Machine-learning estimates, not calculations

| Formula | Theory | Remark | Result |
|---|---|---|---|
| In(110)/AcOCl(001) stack | ML-estimated r2SCAN+rVV10 | this method failed a lab check: work of separation | work of interfacial separation 0.25 J m⁻² |
| MnPt(110)/CsN3(110) stack | ML-estimated r2SCAN+rVV10 | this method failed a lab check: work of separation | work of interfacial separation 0.24 J m⁻² |
| Cu(100)/Th3N4(0001) stack | ML-estimated r2SCAN+rVV10 | this method failed a lab check: work of separation | work of interfacial separation 1.73 J m⁻² |
| Im-3m Li(110) on R-3m Y2C(0001) | ML-estimated r2SCAN+rVV10 | - | work of interfacial separation 1.26 J m⁻² |
| P213 RhSi(110) on Fddd BaAu2P4(001) | ML-estimated r2SCAN+rVV10 | this method failed a lab check: work of separation | work of interfacial separation 1.78 J m⁻² |
| P4/nmm ZrS(001) on Pbcn W2C(111) | ML-estimated r2SCAN+rVV10 | - | work of interfacial separation 2.1 J m⁻² |
| InTe(111)/Ti3SiC2(0001) stack | ML-estimated r2SCAN+rVV10 | - | work of interfacial separation 2.85 J m⁻² |
| Pd2Si(0001)/LiPd(10-11) stack | ML-estimated r2SCAN+rVV10 | - | work of interfacial separation 2.62 J m⁻² |
| Al(110)/TaAs(103) stack | ML-estimated r2SCAN+rVV10 | - | work of interfacial separation 1.63 J m⁻² |
| Pm-3n Nb3Te(110) on Fm-3m CaF2(110) | ML-estimated r2SCAN+rVV10 | this method failed a lab check: work of separation | work of interfacial separation 1.07 J m⁻² |
| LuN(100)/BaZrO3(100) stack | ML-estimated r2SCAN+rVV10 | - | work of interfacial separation 1.14 J m⁻² |
| CuGaSe2(110)/RbIO3(11-20) stack | ML-estimated r2SCAN+rVV10 | - | work of interfacial separation 0.5 J m⁻² |
| P63/mcm Ta5N6(10-10) on Pm-3m HfRu(100) | ML-estimated r2SCAN+rVV10 | - | work of interfacial separation 4.35 J m⁻² |
| Ti6O(10-10)/V3Sb(100) stack | ML-estimated r2SCAN+rVV10 | - | work of interfacial separation 4.48 J m⁻² |
| film of Cu3Au(111) on W5Si3(101) | ML-estimated r2SCAN+rVV10 | this method has passed no lab check, and failed one on pairs that react | work of separation (WoS) 3.39 J m⁻² |
| Hf2Si(101)/BaBr2(001) stack | ML-estimated r2SCAN+rVV10 | this method failed a lab check: work of separation | work of interfacial separation 0.81 J m⁻² |